AgAlCr4O8 in F-43m | ML-r²SCAN | largest site-resolved magnetic moment: 2.38 Bohr magnetons
GdBi3O6 in Pnna | ML-r2SCAN+U, of the electrons alone, at long wavelengths | n_max − n_min: 0.100
GaSb/CdS0.4375Se0.5625 interface, strained to GaSb (001) | ML-HSE06 + SOC | estimated band gap of CdS0.4375Se0.5625: 1.56 eV
Pb4La3BiO14 in R-3m | ML-r²SCAN | estimated SOC-corrected minimum direct gap: 1.59 eV
ScTe2O7F in P2/c | ML-r²SCAN | maximum phonon gap width Δω_max: 30 cm^-1
EuScSnGe3N2 in P-62m | ML-r²SCAN | unscreened free-carrier plasma energy ħω_p: 2.20 eV
Ca3Pd2Ag in P4/mmm | ML-r²SCAN | interband ε2 at 2 eV: 6.7
Na6MoN4 in P63mc, at 300 K | ML-r²SCAN | heat-capacity-weighted mean anharmonic linewidth relative to frequency (%): 2.43
K2Se in I41/acd | ML-r2SCAN+rVV10 | stiffness coefficient c12: 12 GPa
CaBe8PbS5O5 in Cm | ML-r²SCAN | stiffness coefficient c13: 45 GPa
Mn2O(PO4)2 in Pnma, (1 0 1) face | ML-r2SCAN+U | estimated forbidden gap width at the crystal surface: 0.36 eV
NiRhZn3 in Cc | ML-r²SCAN | E_coh: 3.15 eV atom⁻¹